Estimated by a model fitted to DFT

Ti₃O (101̄0) [P3̄1c] on top of SrPd₅ (112̄1) [P6/mmm] by estimated r2SCAN+rVV10 → ideal work of separation 3.85 J/m2
silver bromide (110) [Fm3̄m] on top of palladium diselenide (001) [Pbca] by estimated r2SCAN+rVV10 → ideal work of separation 0.55 J/m2
titanium aluminide (101) on hafnium germanate (112) by estimated r2SCAN+rVV10 (remark: this method failed a lab check: a work of adhesion's change between two substrates) → ideal work of separation 2.58 J/m2
molybdenum disilicide (001) [I4/mmm] on top of zirconium diboride (101̄1) [P6/mmm] by estimated r2SCAN+rVV10 → ideal work of separation 3.36 J/m2